## Mn2MgSnS4 (space group I-4), Mg on Sn's site
ML-DD-RSH-CAM results
remark: further charges may be stable
charge-state transition level (0/1−) referenced to the VBM: 2.2 eV

## β-bismuth orthotantalate, nickel interstitial defect (Ni_i)
an ML model of the study of a defect (r²SCAN, against HSE06's band edges) results
remark: further charges may be stable
E_form (mid-gap Fermi level, growth conditions favoring the defect): 1.2 eV

## monolayer h-BN on Pt(111)
ML-r²SCAN+rVV10 with HSE06 band edges results
remark: this method failed a lab check
electron barrier height: 3.9 eV

## Ba2Al2Se5 (space group Pbca), temperature: 300
ML-r²SCAN+D4 results
lattice contribution to the thermal conductivity at 300 K (directional average, single isotope per element, r2SCAN + BTE): 0.9 W m-1 K-1

## ZrCuSn2 (space group P4/nmm), Cu and Sn on each other's sites, charge: 0
ML-r²SCAN results
formation energy of a close antisite pair: 1.4 eV

## Y3Ni19B10 (space group C2/m), (311) surface
ML-r²SCAN results
work function Φ: 4.3 eV

## Mg2Y contact on 4H-SiC(0001)
ML-r²SCAN with HSE06 band edges results
remark: this method failed a lab check
electron barrier height: 1.2 eV

## Ba0.5Pb0.5Zr0.5Sn0.5O3/LaLuO3 on LaLuO3(001)
an ML model of a dielectric-dependent hybrid+SOC results
remark: this method failed a lab check
valence-band edge of Ba0.5Pb0.5Zr0.5Sn0.5O3 above that of LaLuO3: -0.2 eV

## Al4Pt5Fe (space group R-3m, No. 166)
ML-r²SCAN, from the Fermi surface results
⟨ħω_p⟩: 5.4 eV

## Mo3Zr on amorphous ZrO2
ML-r²SCAN results
remark: a learned potential made the glass
unrelaxed interfacial separation energy per unit area: 3.4 J/m²

## SrNiC (space group P4/nmm)
ML-GGA-PBEsol results
electron-phonon resistivity at 300 K: 18 micro-ohm cm

## In0.375Al0.625As0.6875Sb0.3125/MgSe0.9375Te0.0625 on In0.175Ga0.825As(001)
ML-HSE06+SOC results
remark: this method failed a lab check
conduction-band edge of MgSe0.9375Te0.0625 above that of In0.375Al0.625As0.6875Sb0.3125: 0.0 eV

## titanium diboride (space group P6_222, No. 180), neutral titanium vacancy (V_Ti), μ_Ti at the Ti-rich limit
ML-r²SCAN results
formation energy E_f: 5.2 eV

## amorphous Si71B21Y8 oxynitride with 36% N
ML-r²SCAN+rVV10 results
remark: a learned potential made the glass
Young's modulus of elasticity: 108 GPa

## body-centered cubic Nb(110)/cubic SrTiO3(110)
ML-r²SCAN+rVV10 with HSE06 band edges results
remark: this method failed a lab check
electron barrier height: 0.1 eV

## Na2CsP (space group Pmmn, No. 59)
ML-r²SCAN+rVV10 results
average electron effective mass: 0.19 m_0

## a-SiO2/(Dy,Ge)O_x/a-HfO2 (Dy:Ge = 75:25 in the interlayer)
ML-r²SCAN results
remark: a learned potential made the glass; this method failed a lab check; the HfO2 is largely crystalline
gate threshold voltage shift: -0.31 V

## P21/m Ta2Se3(10-1) on Fm-3m RbCl(100)
ML-r²SCAN+rVV10 results
remark: this method failed a lab check
work of separation W_sep: 0.2 J/m²

## SnAuYTe3 (010) surface (space group Pnma, No. 62)
ML-r²SCAN+rVV10 results
surface energy: 0.4 J/m²

## Nb6Li5KO12 (space group P31m, No. 157)
ML-r²SCAN results
remark: without LO-TO splitting
highest phonon wavenumber at q = 0 (without LO–TO splitting): 730 1/cm

## CuTcSc2 (space group P4/mmm, No. 123)
ML-r²SCAN results
remark: without LO-TO splitting
highest phonon wavenumber at q = 0 (without LO–TO splitting): 263 1/cm

## TiNiTe4 (010) surface (space group P2/c, No. 13)
ML-r²SCAN results
surface energy: 0.1 J/m²

## amorphous Y–Ti–Hf–O (16.6 at.% Y, 10.1 at.% Ti, 9.4 at.% Hf and 63.9 at.% O)
ML-r²SCAN with HSE06's shift results
remark: a learned potential made the glass; this method failed a lab check
estimated optical band gap (Tauc): 4.5 eV

## AlZn2Sr2 (space group Immm, No. 71)
ML-r²SCAN results
incompressibility: 37 GPa